Approximate values: calculated results with some random noise added.

System: V(Ta)-mediated W(Ta) diffusion in Ta (elemental tantalum) (#229, bcc); functional: approximate DFT (r2SCAN); activation energy of diffusion: 5.02 eV.
Result for Ru migration by the vacancy mechanism in Ta (Im-3m, bcc, on Ta's site, paired with a vacancy of Ta), approximate DFT (r2SCAN) level, activation energy of diffusion: about 4.93 eV.
The table lists the approximate DFT (r2SCAN) activation energy of diffusion for V(Ti)-mediated Mg(Ti) diffusion in Ti (titanium) (#194, hcp) as 2.98 eV.
The approximate DFT (r2SCAN) activation energy of diffusion for W migration by the vacancy mechanism in Cu (Fm-3m, fcc, on Cu's site, paired with a vacancy of Cu) is 2.4 eV.
For V(Nb)-mediated Ti(Nb) diffusion in Nb (columbium), the activation energy of diffusion at the approximate DFT (r2SCAN) level of theory is 3.3 eV.
Approximate DFT (r2SCAN) activation energy of diffusion for V(Ni)-mediated In(Ni) diffusion in Ni (nickel): about 2.6 eV.
If you need the activation energy of diffusion for V(Rh)-mediated Zn(Rh) diffusion in Rh (metallic rhodium), approximate DFT (r2SCAN) gives 3.12 eV.
With exchange and correlation described by approximate DFT (r2SCAN), the activation energy of diffusion for V(Au)-mediated W(Au) diffusion in Au (gold) is about 2.15 eV.
Note on V(Ag)-mediated Ta(Ag) diffusion in Ag (metallic silver) (remark: The lowest form has the vacancy as far from the guest as the definition allows, so they may repel, and be kept together only by the definition): activation energy of diffusion with approximate DFT (r2SCAN) is about 1.64 eV.
The activation energy of diffusion that approximate DFT (r2SCAN) assigns to V(Ag)-mediated Ru(Ag) diffusion in Ag (metallic silver) is about 1.5 eV.
The activation energy of diffusion that approximate DFT (r2SCAN) assigns to Zn migration by the vacancy mechanism in Rh (Fm-3m, fcc, on Rh's site, paired with a vacancy of Rh) is about 3.43 eV.
The table lists the approximate DFT (r2SCAN) activation energy of diffusion for V(Cu)-mediated Mn(Cu) diffusion in Cu (copper) as about 1.62 eV.
